Surrogate-model predictions

Crystal & Functional & Remark & Result \\
\hline
C2/m Nb6C5(110) on Fm-3m AcH2(111) & ML-r²SCAN+rVV10 & - & work per unit area to separate the interface into two free surfaces 2.23 J m⁻² \\
hexagonal ScB₂(101̄1)/cubic TiN(100) interface & ML-r²SCAN+rVV10 & - & work per unit area to separate the interface into two free surfaces 1.75 J m⁻² \\
Ce(111)–Re-terminated ReB₂(0001) (rhenium diboride structure) interface & ML-r²SCAN+rVV10 & this method has passed no lab check, and failed one on pairs that react & reversible work per unit area to separate the interface into two free surfaces 3.95 J m⁻² \\
tetragonal NbPd₃(112)/B2 TbMg(111) interface & ML-r²SCAN+rVV10 & - & work per unit area to separate the interface into two free surfaces 3.07 J m⁻² \\
tetragonal SrNb₄O₆(001)/tetragonal TeO₂(101) interface & ML-r²SCAN+rVV10 & this method failed a lab check: work of separation & work per unit area to separate the interface into two free surfaces 1.47 J m⁻² \\
monoclinic Nb₂O₅(100)/cubic ZnSe(110) interface & ML-r²SCAN+rVV10 & - & work per unit area to separate the interface into two free surfaces 0.45 J m⁻² \\
body-centered tetragonal In(101)/tetragonal Bi₂O₂Se(101) interface & ML-r²SCAN+rVV10 & this method failed a lab check: work of separation & work per unit area to separate the interface into two free surfaces 0.66 J m⁻² \\
bcc K(100)/bcc Na(110) interface & ML-r²SCAN+rVV10 & - & work per unit area to separate the interface into two free surfaces 0.28 J m⁻² \\
Fm-3m Ni(110) on Pm-3m NiAl(110) & ML-r²SCAN+rVV10 & - & work per unit area to separate the interface into two free surfaces 3.87 J m⁻² \\
orthorhombic FeAl₃Si₂(001)/cubic GeTe(110) interface & ML-r²SCAN+rVV10 & this method failed a lab check: work of separation & work per unit area to separate the interface into two free surfaces 1.56 J m⁻² \\
cubic LaCd(100)/tetragonal CuMnAs(100) interface & ML-r²SCAN+rVV10 & - & work per unit area to separate the interface into two free surfaces 2.26 J m⁻² \\
hexagonal BaAg₅(101̄0)/tetragonal Ba₃In₂O₆(001) interface & ML-r²SCAN+rVV10 & this method failed a lab check: work of separation & work per unit area to separate the interface into two free surfaces 0.86 J m⁻² \\
tetragonal CuAl₂(110)/B2 VTc(111) interface & ML-r²SCAN+rVV10 & - & work per unit area to separate the interface into two free surfaces 4.53 J m⁻² \\
La(111) on BaO-ended BaTiO3(001) (cubic perovskite structure) & ML-r²SCAN+rVV10 & this method failed a lab check: a work of adhesion's change between two substrates & reversible work per unit area to separate the interface into two free surfaces 0.99 J m⁻² \\
hexagonal HfB₂(101̄1)/cubic CoAl(110) interface & ML-r²SCAN+rVV10 & - & work per unit area to separate the interface into two free surfaces 4.13 J m⁻² \\
β′-NbRu(101)/cubic LaPt₂(110) interface & ML-r²SCAN+rVV10 & - & work per unit area to separate the interface into two free surfaces 3.63 J m⁻² \\
cubic LaMg(100)/bcc Cs(100) interface & ML-r²SCAN+rVV10 & - & work per unit area to separate the interface into two free surfaces 0.39 J m⁻² \\
cubic LaCd(110)/cubic Y₂O₃(110) interface & ML-r²SCAN+rVV10 & this method failed a lab check: work of separation & work per unit area to separate the interface into two free surfaces 2.07 J m⁻² \\
fcc Ni(100)/cubic K₂PdCl₆(100) interface & ML-r²SCAN+rVV10 & this method failed a lab check: work of separation & work per unit area to separate the interface into two free surfaces 0.7 J m⁻² \\
Pnma SrIn2O4(001) on Pm-3m TlBr(110) & ML-r²SCAN+rVV10 & - & work per unit area to separate the interface into two free surfaces 0.8 J m⁻² \\
rock-salt HoS(100)/tetragonal CdAs₂(100) interface & ML-r²SCAN+rVV10 & this method failed a lab check: work of separation & work per unit area to separate the interface into two free surfaces 1.05 J m⁻² \\
hexagonal PrBr₃(112̄0)/hexagonal Na₃Sb(0001) interface & ML-r²SCAN+rVV10 & - & work per unit area to separate the interface into two free surfaces 0.32 J m⁻² \\
P21/c MoO2(100) on Pm-3m SrHg(110) & ML-r²SCAN+rVV10 & - & work per unit area to separate the interface into two free surfaces 1.53 J m⁻² \\
Im-3m Li(110) on P63/mmc Hf(10-11) & ML-r²SCAN+rVV10 & - & work per unit area to separate the interface into two free surfaces 1.81 J m⁻² \\